Neural-network predictions for possibly hypothetical materials

With ML-r2SCAN, we obtain for orthorhombic Sr2RhIr4B4 in No. 69 a daylight through a 10 nm film of 27.4 %.
Calculations on monoclinic BaNi2As2 in No. 12 with ML-r2SCAN yield a daylight through a 10 nm film of 48.5 %.
Calculations on orthorhombic AgAu3In8 in No. 69 with ML-r2SCAN yield a daylight through a 10 nm film of 15.9 %.
Calculations on SrYSn4 in F-43m with ML-r2SCAN yield a daylight through a 10 nm film of 23.2 %.
With ML-r2SCAN, we obtain for tetragonal Ca2Ga3AuAl4 in No. 115 a daylight through a 10 nm film of 15.2 %.
With ML-r2SCAN, we obtain for tetragonal PtNiGa in No. 107 a daylight through a 10 nm film of 31.2 %.
Calculations on tetragonal Mn7Si3Sn3Mo3Au2 in No. 139 with ML-r2SCAN yield a daylight through a 10 nm film of 21.7 %.
With ML-r2SCAN, we obtain for tetragonal La2AlNi6Rh2Au in No. 123 a daylight through a 10 nm film of 21.0 %.
With ML-r2SCAN, we obtain for tetragonal SrIrAl3 in No. 107 a daylight through a 10 nm film of 34.7 %.
With ML-r2SCAN, we obtain for Hf2O3Ga in Fmmm a daylight through a 10 nm film of 44.2 %.
With ML-r2SCAN, we obtain for hexagonal MgZn2Al in No. 194 a daylight through a 10 nm film of 8.23 %.
With ML-r2SCAN, we obtain for tetragonal HoPd9Ru2 in No. 123 a daylight through a 10 nm film of 18.5 %.
Calculations on Fe4Co3Ir in P4/mmm with ML-r2SCAN yield a daylight through a 10 nm film of 20.6 %.
Calculations on hexagonal GdRuAl in No. 189 with ML-r2SCAN yield a daylight through a 10 nm film of 19.8 %.
Calculations on tetragonal Ba5MnI4 in No. 87 with ML-r2SCAN+rVV10 yield a daylight through a 10 nm film of 70.0 %.
With ML-r2SCAN, we obtain for monoclinic Y2Pd3Pt2 in No. 12 a daylight through a 10 nm film of 26.2 %.